BaAgScTe3 in Cmcm / ML-r2SCAN / optical permittivity ε_opt 9.3
face-centered cubic silver, dilute Sn dopant / ML-r2SCAN / solution enthalpy referenced to the pure solute element 0.04 eV
GdAs2O6 in Cm / ML-HSE06, on the structure from r2SCAN+U / optical permittivity ε_opt 3.14
Mg16Hf7NbO32 in C2/m / ML-HSE06 / optical permittivity ε_opt 3.27
ZrS2 monolayer in contact with RuAl(110) / ML-r2SCAN+rVV10 with HSE06 band edges (remark: this method failed a lab check) / n-type barrier height 0.57 eV
Mg3Ga2Se6 in R3 / ML-r2SCAN / electron effective mass m* 0.231 m_0
Cu3Au(111) on a LaAlO3(11−20) substrate / ML-r2SCAN+rVV10 with HSE06 band edges / n-type barrier height 1.72 eV
MoTe2 monolayer in contact with Nb2CS2 / ML-r2SCAN+rVV10 / energy per unit area to separate the interface into unrelaxed slabs 0.36 J/m^2
Rh2CoIr in C2/m / ML-r2SCAN / free-carrier plasma frequency 5.39 eV
amorphous SiO0.8N0.8 on a WS2 monolayer substrate / ML-r2SCAN with hybrid band edges (remark: a learned potential made the glass; this method failed a lab check) / conduction band offset of Si1O0.8N0.8 with respect to WS2 2.13 eV
amorphous Zr0.6Ga0.4O1.8 on GaN / ML-r2SCAN with hybrid band edges (remark: a learned potential made the glass; this method failed a lab check) / conduction band offset of Zr0.6Ga0.4O1.8 with respect to GaN 1.40 eV
Ag2CrTe4 in P-1 / ML-r2SCAN+rVV10 (remark: without LO-TO splitting) / top zone-centre optical mode 217 cm⁻¹
Tb2InGa5B4Ru2 in P4 / ML-r2SCAN / free-carrier plasma frequency 2.60 eV
Cu2MnGeTe4 in Pmn21, Cr_{Mn} center / ML-r2SCAN with HSE06 band edges (remark: further charges may be stable) / (+/0) CTL above the VBM 0.14 eV
Pb(001) on a Sn-terminated CaSnO3(010) substrate / ML-r2SCAN+rVV10 with HSE06 band edges / n-type barrier height 1.17 eV
Zr5Al2SiN in Cc / ML-r2SCAN / bulk elastic modulus 136 GPa
Zn3TiCr4 in P-4m2, V_{Zn}^0 center, Zn-rich / ML-r2SCAN / energy of formation 1.48 eV
SrBi2O4(100) [C2/m] with a Ti(0001) [P63/mmc] overlayer / ML-r2SCAN+rVV10 (remark: this method failed a lab check) / separation work 2.37 J/m^2
PrSb2AuO4 in P4/mmm / ML-HSE06 (remark: 4f levels left out) / estimated E_gap 0.00 eV
Pt6SnSb in P2/m / ML-r2SCAN / shear modulus 43.9 GPa
AgFe2Rh3 (001) in P4/mmm / ML-r2SCAN / sulfur adsorption energy calculated with the r²SCAN functional -1.55 eV
NiAl(110) on a Ta-terminated tungsten carbide-structured TaN(10−12) substrate / ML-r2SCAN+rVV10 (remark: this method failed a lab check) / ideal work of separation (W_sep) 3.49 J/m^2
melt-quenched amorphous SiLaTaON (17.7 at.% Si, 16.6 at.% La, 2.6 at.% Ta, 56.2 at.% O and 6.9 at.% N) / ML-HSE06 (remark: a learned potential made the glass) / estimated band gap Eg including band-tail states 4.79 eV
Ti8CuAg3 in P4/mmm, (110) surface / ML-r2SCAN / γ_surf 1.91 J/m^2
GaAs/Hg0.3125Zn0.6875S0.6875Se0.3125 on GaAs(001) / ML-HSE06+SOC (remark: this method failed a lab check) / valence band offset of GaAs with respect to Hg0.3125Zn0.6875S0.6875Se0.3125 0.90 eV
Sm2LuSe3Cl3O9 in C2/c / ML-HSE06 (remark: 4f levels left out) / estimated E_gap 5.47 eV
amorphous Si42Na39K19 oxide / ML-r2SCAN+rVV10 (remark: a learned potential made the glass) / Young modulus 42.3 GPa
Ti3Mg on amorphous HfO2 / ML-r2SCAN (remark: a learned potential made the glass) / work per unit area to separate the interface without relaxation 3.10 J/m^2
Zr2W3B3 in P4/mbm / ML-r2SCAN / bulk elastic modulus 259 GPa
Zr3SnO8 in P-43m / ML-r2SCAN+rVV10 / mh 3.4 m_0
Ba0.5Pb0.5HfO3/La0.5Y0.5Al0.5Lu0.5O3 on PrScO3(001) / an ML model of a dielectric-dependent hybrid+SOC (remark: this method failed a lab check) / valence band offset of Ba0.5Pb0.5HfO3 with respect to La0.5Y0.5Al0.5Lu0.5O3 0.21 eV
Y3In3Se4S2 in I-4 / ML-r2SCAN+rVV10 / estimated E_gap 0.83 eV